Machine-learning estimates, not calculations

Formula	Functional	Remark	Work of separation [J/m²]
Ti2AlC (0001)/PbSe (110) junction	ML-predicted r2SCAN+rVV10	this method failed a lab check: work of separation	2.6
Al (111)/SrSnO3 (010) junction	ML-predicted r2SCAN+rVV10	this method failed a lab check: work of separation	2.3
hexagonal CdSe (10-10)/SrGeO3 (10-1) junction	ML-predicted r2SCAN+rVV10	-	0.5
Pt2B (0001)/ZnSiN2 (120) junction	ML-predicted r2SCAN+rVV10	this method failed a lab check: work of separation	2.8
FePt (100)/GaAs (100) junction	ML-predicted r2SCAN+rVV10	this method failed a lab check: work of separation	2.6
MoN (10-10)/Ir (110) junction	ML-predicted r2SCAN+rVV10	-	4.6
Sm2O2S (0001)/orthorhombic BaTiO3 (100) junction	ML-predicted r2SCAN+rVV10	-	1.6
ThTe (100)/SrCaSi (001) junction	ML-predicted r2SCAN+rVV10	this method failed a lab check: work of separation	1.5
HfB2 (10-11)/BaI2 (101) junction	ML-predicted r2SCAN+rVV10	this method failed a lab check: work of separation	0.6
RuSb2 (110)/K3AuO (110) junction	ML-predicted r2SCAN+rVV10	-	0.8
SnSe2 (0001)/Sc2Si2O7 (110) junction	ML-predicted r2SCAN+rVV10	-	0.3
HgPo (100)/V2B3 (111) junction	ML-predicted r2SCAN+rVV10	-	1.6